ML-r2SCAN predicts that orthorhombic SrCuGa2 [Cmcm, no. 63] has a plasma frequency of 4.75 eV.

ML-r2SCAN gives Mo5O14Cl2 [Cm] an electronic permittivity of 4.63.

ML-PBEsol gives tetragonal CrPd5Se [P4/mmm, no. 123] a phonon-limited resistivity at 300 K of 45.0 μΩ cm.

ML-r2SCAN predicts that Co on AlGaN2(10-10) has an interface energy of 3.07 J/m².

ML-r²SCAN+rVV10 with HSE06 band edges predicts that single-layer WSi2N4 supported on Ca2N (remark: this method failed a lab check) has an electron barrier of 0.20 eV.

ML-r²SCAN+rVV10 with HSE06 band edges gives monolayer α-In2Se3 (octahedral In down) on Cu(110) (remark: this method failed a lab check) an electron barrier of -0.49 eV.

ML-r²SCAN+rVV10 predicts that single-layer SnO supported on NiAl(110) has a unrelaxed work of separation of 1.15 J/m².

an ML model of a learned potential gives amorphous Sc-Si-La-O (cation ratio Sc:Si:La = 47:34:19) a density of 3.97 g/cm³.

ML-r2SCAN gives Rh at infinite dilution in bcc niobium a heat of solution from its element of -1.41 eV.

ML-r²SCAN+U gives Co2(AsO4)(OH) [Pnnm] (remark: without LO-TO splitting) a highest zone-center phonon frequency of 3505 cm-1.

ML-r²SCAN with HSE06 band edges gives interstitial F in LiNiAcF6 [P312] (remark: further charges may be stable) a transition level above valence band (+1/0) of 0.91 eV.

ML-r2SCAN predicts that orthorhombic La2AlSi2 [Pbam, no. 55] has a shear modulus of 46.2 GPa.

ML-r²SCAN+rVV10 with HSE06 band edges gives tetragonal Cu2ZnSnSe4(001) with a bcc Ta(110) overlayer, fit 3 (remark: this method failed a lab check) an electron barrier of 0.17 eV.

ML-HSE06+SOC predicts that InP0.875Sb0.125/Cd0.3125Mg0.6875Se0.625Te0.375 on AlSb(001) (remark: this method failed a lab check) has a hole barrier from the first layer into the second of 0.79 eV.

ML-r²SCAN+U predicts that triclinic Sr2MnInCu6O8 [P-1, no. 2] has a mean electron effective mass of 1.69 m_e.

ML-r2SCAN gives CaWN3 [C2/m] (at 300 K) an isotopically pure lattice thermal conductivity of 7.9 W/(m K).

ML-r²SCAN+rVV10 predicts that amorphous Sn-Zn-Si-O (cation ratio Sn:Zn:Si = 50:27:23) (remark: a learned potential made the glass) has a Young's modulus of 103 GPa.

ML-r²SCAN with HSE06's shift gives amorphous La-Si-Hf-Ti-O (cation ratio La:Si:Hf:Ti = 64:19:10:7) (remark: a learned potential made the glass; this method failed a lab check) a predicted Tauc gap of 4.92 eV.

ML-RPBE predicts that the tetragonal Sr3Pt8Co7Si (001) surface [P4mm, no. 99] has an adsorption energy of COOH by RPBE of -1.19 eV.

ML-r2SCAN predicts that orthorhombic NaAgAu2Ti2O6 [Cmcm, no. 63] has a mean electron effective mass of 1.07 m_e.

ML-r²SCAN+rVV10 gives Rh(111) on PbWO4(001) (scheelite structure) (remark: this method failed a lab check) a work of separation of 0.98 J/m².

ML-r2SCAN gives ZnO(000-1) covered by SrGe an interface energy of -1.95 J/m².

ML-r2SCAN gives the (001) surface of Na2Mg4TiF14 [C2/m] an ionization energy of 9.01 eV.

ML-r²SCAN+rVV10 gives monoclinic MgCl2·2H2O [C2/m, no. 12] a mean electron effective mass of 0.42 m_e.

ML-HSE06 gives Ba2NpVO6 [Fm-3m] an electronic permittivity of 5.26.

ML-r2SCAN predicts that ThCu3Re6Tc9C3 [Pmmm] has a shear modulus of 129 GPa.

ML-r²SCAN+rVV10 predicts that Pm-3m KZnF3(100) on P21/m V2O5(001) (remark: this method failed a lab check) has a work of separation of 0.35 J/m².

ML-r2SCAN gives the monoclinic Rh4PdPt8 (20-1) surface [C2/m, no. 12] a work function of 5.21 eV.

ML-r²SCAN with HSE06 band edges gives In2AsP(001) covered by PdSn4 (remark: this method failed a lab check) an electron barrier of -0.01 eV.

ML-r²SCAN+rVV10 with HSE06 band edges predicts that R-3m MgCN2(11-20) on P3221 SiO2(10-10) has a valence offset (film less substrate) of 2.28 eV.

ML-r²SCAN with HSE06 band edges predicts that the Hg_{i} defect in triclinic Hg4SiO4 [P1, no. 1] (remark: further charges may be stable) has a transition level above valence band (0/-1) of 1.84 eV.

ML-r²SCAN+rVV10 with HSE06 band edges predicts that single-layer ZrS2 supported on HfTe2 (remark: this method failed a lab check) has an electron barrier of 0.26 eV.